largely disordered LuPt on amorphous Al2O3 by ML-r2SCAN meta-GGA (remark: a learned potential made the glass) → work of separation W_sep without relaxation 3.54 J m-2
crystalline Pd on amorphous Al2O3 by ML-r2SCAN meta-GGA (remark: a learned potential made the glass) → work of separation W_sep without relaxation 0.98 J m-2
a-Al₂O₃ with a crystalline HfNbN₂ metal gate by ML-r2SCAN meta-GGA (remark: a learned potential made the glass) → work of separation W_sep without relaxation 0.92 J m-2
a-ZrO₂ with a Co₃Ni metal gate by ML-r2SCAN meta-GGA (remark: a learned potential made the glass) → work of separation W_sep without relaxation 1.94 J m-2
a-HfO₂ with a largely disordered HfNi metal gate, interfacial oxygen 4.5 nm⁻² by ML-r2SCAN meta-GGA (remark: a learned potential made the glass) → work of separation W_sep without relaxation 4.17 J m-2
a-ZrO₂ with a crystalline Hf₃MoC₄ metal gate by ML-r2SCAN meta-GGA (remark: a learned potential made the glass) → work of separation W_sep without relaxation 2.22 J m-2
a-SiO₂ with a Hf₃Cr metal gate by ML-r2SCAN meta-GGA (remark: a learned potential made the glass) → work of separation W_sep without relaxation 3.20 J m-2
Y3Si on amorphous ZrO2 with 4.5 O/nm² between them by ML-r2SCAN meta-GGA (remark: a learned potential made the glass) → work of separation W_sep without relaxation 4.41 J m-2
a-SiO₂ with a Zr₃Sb metal gate by ML-r2SCAN meta-GGA (remark: a learned potential made the glass) → work of separation W_sep without relaxation 1.21 J m-2
BeGa on amorphous Al2O3 with 4.5 O/nm² between them by ML-r2SCAN meta-GGA (remark: a learned potential made the glass) → work of separation W_sep without relaxation 3.03 J m-2
Sr3Sn on amorphous SiO2 by ML-r2SCAN meta-GGA (remark: a learned potential made the glass) → work of separation W_sep without relaxation 2.63 J m-2
HfLa on amorphous Al2O3 by ML-r2SCAN meta-GGA (remark: a learned potential made the glass) → work of separation W_sep without relaxation 2.89 J m-2